Predictions of a model fitted to DFT for materials that may not exist (not calculations)

Task: estimate the ML-r²SCAN result for Pd<sub>2</sub>Au in Fm-3m, #225.
Answer: bulk modulus K 172 GPa

Q: What does ML-r²SCAN give for AgLu4Ge4 in Pnma?
A: The bulk modulus K is 88 GPa.